Machine-learning estimates, not calculations

ML-predicted HSE06 predicts that the C<sub>i</sub>–Na<sub>i</sub> center in θ-Al<sub>2</sub>O<sub>3</sub> in C2/m (remark: shallow levels aren't counted) has a (4+/3+) level relative to the valence band maximum of 0.18 eV.
ML-HSE06 predicts that the As<sub>C</sub>–Be<sub>Si</sub> center in 3C-SiC (remark: shallow levels aren't counted) has a (0/-) level relative to the valence band maximum of 0.81 eV.
ML-HSE06 predicts that the B<sub>N</sub>–Y<sub>B</sub> center in h-BN in P6<sub>3</sub>/mmc (remark: shallow levels aren't counted) has a (2+/+) level relative to the valence band maximum of 0.93 eV.
surrogate HSE06 gives La on Ga's site next to interstitial Cl in wurtzite GaN in P63mc (remark: shallow levels aren't counted) a (0/-) level relative to the valence band maximum of 2.5 eV.
estimated HSE06 gives the Al<sub>Y</sub>–B<sub>Y</sub> center in cubic Y<sub>2</sub>O<sub>3</sub> in Ia-3 (remark: shallow levels aren't counted) a (2+/+) level relative to the valence band maximum of 0.96 eV.
surrogate HSE06 gives the Re<sub>W</sub>–Vac<sub>W</sub> center in 2H-WS<sub>2</sub> in P6<sub>3</sub>/mmc (remark: shallow levels aren't counted) a (-/2-) level relative to the valence band maximum of 0.98 eV.
ML-estimated HSE06 predicts that the As<sub>Hf</sub>–Mo<sub>Hf</sub> center in m-HfO<sub>2</sub> (remark: shallow levels aren't counted) has a (2+/0) level relative to the valence band maximum of 3.06 eV.
ML-estimated HSE06 gives the Se<sub>O</sub>–Zr<sub>Ti</sub> center in tetragonal TiSrO<sub>3</sub> in I4/mcm (remark: shallow levels aren't counted) a (6+/4+) level relative to the valence band maximum of 0.66 eV.
ML-estimated HSE06 predicts that the Cu<sub>Ga</sub>–Li<sub>Ga</sub> center in monoclinic Ga<sub>2</sub>O<sub>3</sub> (remark: shallow levels aren't counted) has a (2+/+) level relative to the valence band maximum of 0.34 eV.
ML-HSE06 predicts that the Ga<sub>As</sub>–Ti<sub>In</sub> center in CuAu-I ordered GaInAs<sub>2</sub> in P-4m2 (ordered alloy phase) (remark: shallow levels aren't counted) has a (0/-) level relative to the valence band maximum of 0.24 eV.
surrogate HSE06 predicts that a vanadium substitutional on Ge next to a Si vacancy defect in zinc-blende SiGe (ordered alloy phase) (remark: shallow levels aren't counted) has a (+/0) level relative to the valence band maximum of 0.03 eV.
ML-predicted HSE06 gives the C<sub>O</sub>–H<sub>i</sub> center in cubic Sc<sub>2</sub>O<sub>3</sub> in Ia-3 (remark: shallow levels aren't counted) a (7+/5+) level relative to the valence band maximum of 1.44 eV.
ML-estimated HSE06 predicts that the Mg<sub>Si</sub>–Y<sub>Si</sub> center in alpha-quartz SiO<sub>2</sub> in P3<sub>2</sub>21 (remark: shallow levels aren't counted) has a (+/0) level relative to the valence band maximum of 0.94 eV.
estimated HSE06 gives Te on S's site next to interstitial H in 2H-MoS2 in P63/mmc (remark: shallow levels aren't counted) a (0/-) level relative to the valence band maximum of 1.1 eV.
surrogate HSE06 predicts that the P<sub>Si</sub>–Li<sub>i</sub> center in Si (remark: shallow levels aren't counted) has a (2+/0) level relative to the valence band maximum of 0.87 eV.
ML-estimated HSE06 gives the Mg<sub>Zr</sub>–S<sub>O</sub> center in m-ZrO<sub>2</sub> (remark: shallow levels aren't counted) a (4+/2+) level relative to the valence band maximum of 1.53 eV.
ML-estimated HSE06 predicts that the As<sub>N</sub>–Cl<sub>i</sub> center in AlN (remark: shallow levels aren't counted) has a (3+/2+) level relative to the valence band maximum of 0.37 eV.
ML-predicted HSE06 gives the Al<sub>Ga</sub>–Ta<sub>Zn</sub> center in ZnGaInO<sub>4</sub> in P2/m (ordered alloy phase) (remark: shallow levels aren't counted) a (3+/2+) level relative to the valence band maximum of 2.4 eV.
estimated HSE06 predicts that the In<sub>Zr</sub>–Y<sub>Zr</sub> center in ZrSiO<sub>4</sub> in I4<sub>1</sub>/amd (remark: shallow levels aren't counted) has a (+/0) level relative to the valence band maximum of 0.11 eV.
surrogate HSE06 gives the S<sub>O</sub>–Zn<sub>Ti</sub> center in rutile TiO<sub>2</sub> (remark: shallow levels aren't counted) a (7+/6+) level relative to the valence band maximum of 0.01 eV.
ML-HSE06 predicts that the Ca<sub>Sn</sub>–Co<sub>i</sub> center in rutile SnO<sub>2</sub> in P4<sub>2</sub>/mnm (remark: shallow levels aren't counted) has a (+/0) level relative to the valence band maximum of 1.47 eV.
estimated HSE06 predicts that the Cd<sub>Mg</sub>–F<sub>O</sub> center in MgO (remark: shallow levels aren't counted) has a (+/0) level relative to the valence band maximum of 5.62 eV.
estimated HSE06 predicts that Al on Zr's site next to Re on Hf's site in HfZrO4 in Pc (an ordered alloy) (remark: shallow levels aren't counted) has a (3+/2+) level relative to the valence band maximum of 0.5 eV.
ML-HSE06 gives the Y<sub>Si</sub>–O<sub>i</sub> center in beta-Si<sub>3</sub>N<sub>4</sub> (remark: shallow levels aren't counted) a (-/2-) level relative to the valence band maximum of 3.33 eV.